Surrogate-model predictions

Calculations on a film of Sn(110) [I41/amd] on W(110) [Im-3m] with estimated r²SCAN+rVV10 yield a work per unit area to separate the interface into two free surfaces of 3.2 J m-2.

Calculations on a film of Zr(0001) [P63/mmc] on Cu2ZnSnSe4(100) [I-4] with estimated r²SCAN+rVV10 (remark: this method failed a lab check: work of separation) yield a work per unit area to separate the interface into two free surfaces of 3.05 J m-2.

With estimated r²SCAN+rVV10, we obtain for a film of TaS2(0001) [P63/mmc] on ErAs(100) [Fm-3m] a work per unit area to separate the interface into two free surfaces of 0.96 J m-2.

Calculations on Fm-3m CaS(100) on I-42m Ag2ZnSnS4(001) with estimated r²SCAN+rVV10 yield a work per unit area to separate the interface into two free surfaces of 0.77 J m-2.

Calculations on a film of Zr3AlN(021) [Cmcm] on CaWO4(001) [I41/a] with estimated r²SCAN+rVV10 (remark: this method failed a lab check: work of separation) yield a work per unit area to separate the interface into two free surfaces of 1.69 J m-2.

With estimated r²SCAN+rVV10, we obtain for a film of AgAlTe2(110) [I-42d] on C(111) [Fd-3m] a work per unit area to separate the interface into two free surfaces of 2.08 J m-2.

Calculations on a film of Mo2B(001) [I4/mcm] on NbGa3(001) [I4/mmm] with estimated r²SCAN+rVV10 yield a work per unit area to separate the interface into two free surfaces of 4.98 J m-2.

With estimated r²SCAN+rVV10, we obtain for Al(111) on top of fluorite-type CeO2(110) (remark: this method failed a lab check: a work of adhesion's change between two substrates) a reversible work per unit area to separate the interface into two free surfaces of 1.89 J m-2.

With estimated r²SCAN+rVV10, we obtain for a film of BN(0001) [P63/mmc] on Sb2S3(100) [Pnma] a work per unit area to separate the interface into two free surfaces of 0.21 J m-2.

Calculations on a film of BiOCl(001) [P4/nmm] on Ca3WO6(10-1) [P21/c] with estimated r²SCAN+rVV10 yield a work per unit area to separate the interface into two free surfaces of 0.68 J m-2.

With estimated r²SCAN+rVV10, we obtain for a film of ZrC(100) [Fm-3m] on Ca(111) [Fm-3m] a work per unit area to separate the interface into two free surfaces of 1.74 J m-2.

With estimated r²SCAN+rVV10, we obtain for CuAu(101) on RhSi(110) (FeSi structure) (remark: this method has passed no lab check, and failed one on pairs that react) a reversible work per unit area to separate the interface into two free surfaces of 2.61 J m-2.

With estimated r²SCAN+rVV10, we obtain for P-6m2 TaN(10-10) on Cmcm HfSi2(021) a work per unit area to separate the interface into two free surfaces of 1.85 J m-2.

Calculations on a film of NbRu(110) [P4/mmm] on Cr3C2(001) [Pnma] with estimated r²SCAN+rVV10 yield a work per unit area to separate the interface into two free surfaces of 5.32 J m-2.

Calculations on V(110) on top of rock salt-type VC(110) with estimated r²SCAN+rVV10 (remark: this method has passed no lab check, and failed one on pairs that react) yield a reversible work per unit area to separate the interface into two free surfaces of 6.19 J m-2.

With estimated r²SCAN+rVV10, we obtain for a film of VP(10-10) [P63/mmc] on TbN(100) [Fm-3m] (remark: this method failed a lab check: work of separation) a work per unit area to separate the interface into two free surfaces of 1.42 J m-2.

With estimated r²SCAN+rVV10, we obtain for a film of GaAs(100) [F-43m] on Mg3Sb2(0001) [P-3m1] a work per unit area to separate the interface into two free surfaces of 1.13 J m-2.

Calculations on a film of Co2FeAl(110) [Fm-3m] on Ta2Se(001) [P4/nmm] with estimated r²SCAN+rVV10 yield a work per unit area to separate the interface into two free surfaces of 1.07 J m-2.

With estimated r²SCAN+rVV10, we obtain for a film of Ca2ZnN2(001) [I4/mmm] on GeTe(11-20) [R3m] a work per unit area to separate the interface into two free surfaces of 0.56 J m-2.

With estimated r²SCAN+rVV10, we obtain for a film of Ni2In3(01-11) [P-3m1] on CuAl(11-2) [C2/m] a work per unit area to separate the interface into two free surfaces of 2.25 J m-2.

With estimated r²SCAN+rVV10, we obtain for a film of SrHg(100) [Pm-3m] on Ta3N5(001) [Cmcm] (remark: this method failed a lab check: work of separation) a work per unit area to separate the interface into two free surfaces of 1.95 J m-2.

With estimated r²SCAN+rVV10, we obtain for Al(111) on top of anti-rutile-type Ti2N(101) (remark: this method has passed no lab check, and failed one on pairs that react) a reversible work per unit area to separate the interface into two free surfaces of 2.67 J m-2.

With estimated r²SCAN+rVV10, we obtain for Hf(0001) on top of fluorite-type CeO2(111) (remark: this method failed a lab check: a work of adhesion's change between two substrates) a reversible work per unit area to separate the interface into two free surfaces of 3.42 J m-2.

With estimated r²SCAN+rVV10, we obtain for a film of As2O5(100) [P212121] on ZnTe(100) [F-43m] a work per unit area to separate the interface into two free surfaces of 1.65 J m-2.